Machine-learning estimates, not calculations

Crystal & Functional & Remark & Work of separation [J/m²] \\
\hline
CoSi (111) (P2$_1$3) deposited on YbHg (111) (Pm$\bar{3}$m) & ML-r2SCAN+rVV10 & - & 2.7 \\
Ti$_6$Ge$_5$ (110) (Ibam) deposited on Re (10$\bar{1}$1) (P6$_3$/mmc) & ML-r2SCAN+rVV10 & - & 5.03 \\
Co (10$\bar{1}$0) (P6$_3$/mmc) deposited on NdOCl (001) (P4/nmm) & ML-r2SCAN+rVV10 & this method failed a lab check: work of separation & 0.6 \\
Bi (0001) (R$\bar{3}$m) deposited on TiGe$_2$ (010) (Fddd) & ML-r2SCAN+rVV10 & - & 0.74 \\
Fe$_3$O$_4$ (111) (Fd$\bar{3}$m) deposited on WC (11$\bar{2}$0) (P$\bar{6}$m2) & ML-r2SCAN+rVV10 & - & 3.58 \\
BaPd (010) (Cmcm) deposited on SrAgP (0001) (P6$_3$/mmc) & ML-r2SCAN+rVV10 & this method failed a lab check: work of separation & 1.03 \\
YZn (111) (Pm$\bar{3}$m) deposited on PdAs$_2$ (111) (Pa$\bar{3}$) & ML-r2SCAN+rVV10 & - & 3.74 \\
P63/mcm Ti5Si3(0001) on Cmcm ZrSi(001) & ML-r2SCAN+rVV10 & - & 2.87 \\
SrAg$_5$ (0001) (P6/mmm) deposited on SmRh (111) (Pm$\bar{3}$m) & ML-r2SCAN+rVV10 & - & 2.24 \\
LiBr (110) (Fm$\bar{3}$m) deposited on AlP (110) (F$\bar{4}$3m) & ML-r2SCAN+rVV10 & - & 0.86 \\
CoAl$_2$O$_4$ (111) (Fd$\bar{3}$m) deposited on Al$_4$C$_3$ (0001) (R$\bar{3}$m) & ML-r2SCAN+rVV10 & - & 0.84 \\
Cmcm HfSi2(021) on P-62m TaN(10-11) & ML-r2SCAN+rVV10 & - & 2.74 \\
Ti (0001) bonded to Al-ended Ti$_2$AlN (0001) (211 MAX type) & ML-r2SCAN+rVV10 & this method has passed no lab check, and failed one on pairs that react & 3.92 \\
ScNi$_2$ (111) (Fd$\bar{3}$m) deposited on GeTe (100) (Fm$\bar{3}$m) & ML-r2SCAN+rVV10 & this method failed a lab check: work of separation & 2.39 \\
Fm-3m HfC(100) on Cmcm VB(010) & ML-r2SCAN+rVV10 & - & 3.86 \\
Mo$_2$GaC (0001) (P6$_3$/mmc) deposited on TaC (100) (Fm$\bar{3}$m) & ML-r2SCAN+rVV10 & - & 3.81 \\
Ta$_2$N (10$\bar{1}$0) (P$\bar{3}$1m) deposited on Mo$_5$Si$_3$ (101) (I4/mcm) & ML-r2SCAN+rVV10 & - & 4.91 \\
HfC (100) (Fm$\bar{3}$m) deposited on HoHg (100) (Pm$\bar{3}$m) & ML-r2SCAN+rVV10 & - & 2.47 \\
NbAs (001) (I4$_1$md) deposited on Sr$_3$Ti$_2$O$_7$ (001) (I4/mmm) & ML-r2SCAN+rVV10 & this method failed a lab check: work of separation & 1.62 \\
Ti$_6$Ge$_5$ (011) (Ibam) deposited on BaCu$_2$S$_2$ (001) (Pnma) & ML-r2SCAN+rVV10 & this method failed a lab check: work of separation & 2.71 \\
LaCd (100) (Pm$\bar{3}$m) deposited on Hf$_3$Te$_2$ (001) (I4/mmm) & ML-r2SCAN+rVV10 & - & 1.3 \\
HfSi (210) (Pnma) deposited on YTaO$_4$ (001) (P2/c) & ML-r2SCAN+rVV10 & this method failed a lab check: work of separation & 1.67 \\
W (110) (Im$\bar{3}$m) deposited on RuP$_2$ (001) (Pnnm) & ML-r2SCAN+rVV10 & this method failed a lab check: work of separation & 4.02 \\
HfB$_2$ (0001) (P6/mmm) deposited on Ta$_2$N (10$\bar{1}$0) (P$\bar{3}$1m) & ML-r2SCAN+rVV10 & - & 4.53 \\